formula, symmetry, theory, ε_∞
BiSbS4, C2/c, ML-DFT (r2SCAN), 9.5
ZnGaSbTe, Pmn21, ML-r²SCAN and r²SCAN+rVV10, 10.9
La2SiP2O2, Ibam, ML-hybrid DFT (HSE06), 7.12
Gd4Al2O9, P-3c1, ML-hybrid DFT (HSE06), 3.79